Estimates for ideal, clean interfaces

Pm-3n V3Ge(110) on R-3m NaInS2(10-14) was studied in estimated r2SCAN+rVV10 (remark: this method failed a lab check: work of separation), where its work of separation equals 2.3 J/m².
a tetragonal V3B2(110)/cubic YZn(110) stack was studied in estimated r2SCAN+rVV10, where its work of separation equals 3.4 J/m².
Within estimated r2SCAN+rVV10, a hexagonal molybdenum phosphide (10-11)/orthorhombic Cu3Sn(001) stack is found to have a work of separation of 2.6 J/m².
a hexagonal gallium(II) sulfide (0001)/tetragonal calcium chromate (100) stack was studied in estimated r2SCAN+rVV10, where its work of separation equals 0.3 J/m².
a cubic Pd13Te3(111)/rhombohedral Bi2Te2Se(0001) stack was studied in estimated r2SCAN+rVV10 (remark: this method failed a lab check: work of separation), where its work of separation equals 1.5 J/m².
Within estimated r2SCAN+rVV10, a cubic YPt2(100)/orthorhombic hafnium monosilicide (110) stack is found to have a work of separation of 3.2 J/m².
Within estimated r2SCAN+rVV10, an orthorhombic Ru5Si3(100)/cubic YbPd(111) stack is found to have a work of separation of 3.4 J/m².
a hexagonal beryllium oxide (10-10)/trigonal calcium iodide (0001) stack was studied in estimated r2SCAN+rVV10, where its work of separation equals 0.3 J/m².
Within estimated r2SCAN+rVV10, Pm-3m ScAl3(111) on Fm-3m PbS(100) (remark: this method failed a lab check: work of separation) is found to have a work of separation of 1.2 J/m².
Al2SiO5(101) covered by gold(001) was studied in estimated r2SCAN+rVV10 (remark: this method failed a lab check: a work of adhesion's change between two substrates), where its work of separation equals 0.6 J/m².
Fm-3m NaCl(110) on P-3m1 Pr2O3(0001) was studied in estimated r2SCAN+rVV10, where its work of separation equals 0.5 J/m².
Within estimated r2SCAN+rVV10, Pa-3 RuTe2(111) on R-3m RbHoS2(10-14) is found to have a work of separation of 0.5 J/m².
an orthorhombic copper germanium telluride (101)/tetragonal Ba4Sb2O(001) stack was studied in estimated r2SCAN+rVV10 (remark: this method failed a lab check: work of separation), where its work of separation equals 0.9 J/m².
Within estimated r2SCAN+rVV10, a tetragonal indium(001)/tetragonal titanium trialuminide (001) stack is found to have a work of separation of 2.2 J/m².
a cubic gallium arsenide (110)/cubic copper niobium selenide (110) stack was studied in estimated r2SCAN+rVV10, where its work of separation equals 0.8 J/m².
Within estimated r2SCAN+rVV10, a cubic YPd3(111)/cubic tantalum nitride (100) stack is found to have a work of separation of 2.3 J/m².